Crystal	Symmetry	Case	Method	Remark	Result
YBa5I4	I4/m	(210) surface	ML-DFT-r2SCAN	-	surface energy per unit area 0.29 J/m^2
KNbO3/NaTaO3 on Ba0.5Pb0.5TiO3(001)	-	-	an ML model of a dielectric-dependent hybrid + spin-orbit coupling	this method failed a lab check	conduction band offset ΔE_c (positive if lower in KNbO₃) 1.02 eV
MnO₈P₂Zr	#2	-	ML-r2SCAN+U and HSE06	-	high-frequency dielectric constant 3.05
AlBiO₃	#15	(010) face, from the bulk band edges	ML-DFT-HSE06	-	E_vac − E_VBM 5.98 eV
Ag₃Au₈Pt₉Sr₂	#187	-	ML-DFT-r2SCAN	-	modulus of elasticity in shear 44.5 GPa
GaP(111)A (F4̄3m)/Sc₂S₃(001) (Fddd)	-	-	ML-r2SCAN+rVV10 with HSE06 band edges	-	valence band offset ΔE_v (positive if lower in Sc₂S₃) 0.98 eV
GeNb₄Zn	#124	Zn/Ge site exchange, charge: 0	ML-DFT-r2SCAN	-	close anti-site pair energy 0.44 eV
Cu₃F₂₄Fe₄HgTl₄	#6	-	ML-r2SCAN+U	-	estimated energy gap 1.97 eV
W(100) (Im3̄m) on a CaPtO₃(011) (Cmcm) substrate	-	-	ML-r2SCAN+rVV10 with HSE06 band edges	this method failed a lab check	E_c − E_F at the interface 1.61 eV
amorphous Zn57Ta32Si11 oxide	-	-	ML-r2SCAN+rVV10	a learned potential made the glass	Young's modulus E 89 GPa
Mg₃O₉W₂	#8	-	ML-DFT-r2SCAN	-	optical dielectric constant calculated with r2SCAN 3.38
natrotantite (Na₂O₁₁Ta₄)	-	Ni at the Ta position (Ni_Ta), defect formation energy minimized over growth conditions	ML-r2SCAN with HSE06 band edges	further charges may be stable	formation energy with the Fermi level at midgap 1.78 eV
Al₃Ta	#59	-	ML-DFT-r2SCAN	-	plasma energy 1.77 eV
Ca₀.₅Pb₀.₅SnO₃/SrTiO₃ heterojunction grown on Sr₀.₅Pb₀.₅SnO₃(001)	-	-	an ML model of a dielectric-dependent hybrid + spin-orbit coupling	this method failed a lab check	conduction band offset ΔE_c (positive if lower in Ca₀.₅Pb₀.₅SnO₃) -0.31 eV
H₄I₂K₄N₄Tc	#164	-	ML-r2SCAN and r2SCAN+rVV10	-	high-frequency dielectric constant 3.27
BaCa2Hf2Ni2O8	C2/c	-	ML-DFT-HSE06	-	estimated energy gap 2.29 eV
a-Be₀.₉Zr₀.₁O₁.₁ on 4H-SiC	-	-	ML-r2SCAN with hybrid band edges	a learned potential made the glass; this method failed a lab check	conduction band offset (barrier for electrons) 1.67 eV
B₂C₁₄CsMg	#47	-	ML-DFT-r2SCAN	-	modulus of elasticity in shear 69 GPa
NaBaP3O9	P-1	As on O's site	ML-DFT-HSE06	further charges may be stable	charge-state transition level (+1/0) referenced to the VBM 2.91 eV
I₆Li₂O₁₈Pt	#143	Pt vacancy (V_Pt)	ML-DFT-HSE06	further charges may be stable	charge-state transition level (0/−1) referenced to the VBM 1.48 eV
YSi₂(101̄0) (P6/mmm) covered by TaB₂(101̄1) (P6/mmm)	-	-	ML-r2SCAN+rVV10	this method failed a lab check	work of separation 2.08 J/m^2
FeO₈P₂Pa	#2	(001) face	ML-DFT-r2SCAN	-	surface energy per unit area 0.55 J/m^2
Ag₅Al₅Ba₂	#47	-	ML-DFT-PBEsol	-	B_0 69 GPa
La2Ir2O7	I41/a	-	ML-GW (G0W0 from HSE06)	-	estimated energy gap 1.00 eV
Cu₂O₅Se	#12	-	ML-DFT-r2SCAN	-	modulus of elasticity in shear 26.4 GPa
Fm-3m Na2Se(111) on P-3m1 MgBr2(0001), fit 2	-	-	ML-r2SCAN+rVV10 with HSE06 band edges	-	valence band offset ΔE_v (positive if lower in MgBr₂) 3.57 eV
In₀.₄₃₇₅Ga₀.₅₆₂₅P/In₀.₃₁₂₅Al₀.₆₈₇₅As₀.₃₇₅P₀.₆₂₅ heterojunction grown on In₀.₀₆₂₅Ga₀.₉₃₇₅As(001)	-	-	ML-HSE06 + spin-orbit coupling	this method failed a lab check	valence band offset ΔE_v (positive if lower in In₀.₃₁₂₅Al₀.₆₈₇₅As₀.₃₇₅P₀.₆₂₅) 0.16 eV
BiCd₂O₆P	#62	migration of the Cd interstitial, ion charge: 2, path: the easiest	ML-r2SCAN on a learned potential's paths	-	barrier height for migration 0.36 eV
MgNa₂O₂	#71	-	ML-r2SCAN, quasi-harmonic to first order	-	r2SCAN-calculated average linear thermal expansivity at T = 300 K 18.1 ×10⁻⁶ K⁻¹
InScY₂	#11	-	ML-DFT-r2SCAN	-	modulus of elasticity in shear 31.6 GPa
amorphous Si70Lu30 oxide	-	-	ML-r2SCAN+rVV10	a learned potential made the glass	energy of formation from the elements -3.18 eV atom⁻¹
monolayer ZrS3 on Ag(100)	-	-	ML-r2SCAN+rVV10 with HSE06 band edges	this method failed a lab check	E_c − E_F at the interface 0.09 eV